Compound; Space group; Case; Method; Remark; Result
Bi8Te; Pnma; (011) surface; ML-r2SCAN+rVV10; -; work function 4.2 eV
Mo₈P₅/O-terminated diamond (111); -; -; ML-r2SCAN with HSE06 band edges; this method failed a lab check; electron barrier 3.5 eV